Approximate values: calculated results with some random noise added.

Using approximate r2SCAN, we find that the segregation energy per point defect for the Ir Σ3(111) GB with interstitial N at site 2 is -1.48 eV.
For the second configuration of the Σ9(114) grain boundary in tungsten with chlorine substituted at the large-volume site, approximate r2SCAN gives the segregation energy per point defect as about -2.28 eV.
In approximate r2SCAN, the segregation energy per point defect associated with a Σ5(310) grain boundary in tungsten with hydrogen segregated to interstitial site 1 is about -1.2 eV.
When the tungsten Σ19(116) boundary with B incorporated interstitially at position no. 2 is treated with approximate r²SCAN (Ansatz, on a learned potential's structure, coarse mesh), the segregation energy per point defect is -3.75 eV.
Estimated segregation energy per point defect for a Σ3(112) grain boundary in Mo with S in hole 1 (approximate LDA (Quantum ESPRESSO, on a learned potential's structure, mesh ang: 31)): -1.24 eV.
This section concerns a Σ5(210) GB in Cu with S substituted at the compressed site (2× supercell), whose segregation energy per point defect in approximate r²SCAN (VASP, on a learned potential's structure, coarse mesh) is -0.84 eV.
The approximate r2SCAN functional places the segregation energy per point defect for a Σ19(331) grain boundary in rhodium with interstitial hydrogen at site 2 and chlorine replacing the host atom at the spacious site at about -1.21 eV.
In this work, the segregation energy per point defect for the O-segregated Σ3(111) Cu GB (3-fold cell, interstitial site 3) at the approximate LDA (Quantum ESPRESSO, on a learned potential's structure) level is about -0.07 eV.
Turning to a (101̄5) Ru GB with S solute in interstitial void 2, the approximate r2SCAN segregation energy per point defect amounts to about -2.13 eV.
The value we adopt for the approximate r²SCAN (Ansatz, on a learned potential's structure, mesh ang: 32) segregation energy per point defect of a Σ3(111) grain boundary in Mo with O in hole 1 and S in hole 3 and its roomy atom taken out is about -2.55 eV.
The approximate r²SCAN (Ansatz, relaxing) value of the segregation energy per point defect for a Σ5(310) grain boundary in Cu with C in hole 1 and C in hole 3 and C for its roomy atom, in a 2-fold cell is -0.97 eV.
Approximate r²SCAN (Ansatz, relaxing) predicts the segregation energy per point defect for a Σ13(134) grain boundary in Mo with O in hole 3 to be about -2.18 eV.
The approximate r²SCAN (VASP, on a learned potential's structure, cutoff ev: 450, mesh ang: 32, semicore: True) segregation energy per point defect for a Ru (101̄3) grain boundary with C at interstitial sites 1 and 3 and O at interstitial site 2 is about -0.78 eV.
Density functional theory with approximate r2SCAN puts the segregation energy per point defect for a Σ13(134) Cu grain boundary with O substituted at the loose site and a vacancy at the tight site at about -0.62 eV.
For a Σ27(115) grain boundary in Cu with C in hole 1 and O for its roomy atom and its tight atom taken out, approximate r²SCAN (Ansatz, relaxing) gives the segregation energy per point defect as -1.0 eV.
Within approximate r²SCAN (Ansatz, relaxing), the segregation energy per point defect for a Σ11(113) grain boundary in Cu with its tight atom taken out, in a 2-fold cell comes to -0.27 eV.
Based on approximate r2SCAN, the segregation energy per point defect for a (112̄2) Ru GB with O solute in interstitial void 2 is estimated at 0.39 eV.
